# Approximate values from a learned model for known or invented materials (not first-principles results)

| Crystal | Theory | Remark | Density [g cm⁻³] |
|---|---|---|---|
| glassy Ge₄₂Si₁₂Se₄₆ | ML-r2SCAN+rVV10 | a learned potential made the glass | 4.4 |